Estimates for ideal, clean interfaces

| compound | theory | work of separation [J/m^2] |
|---|---|---|
| FePt(100)/HfB₁₂(100) stack | ML-r2SCAN+rVV10 | 4.66 |
| RbSmS₂(101̄1)/CaMg₂As₂(101̄1) stack | ML-r2SCAN+rVV10 | 0.69 |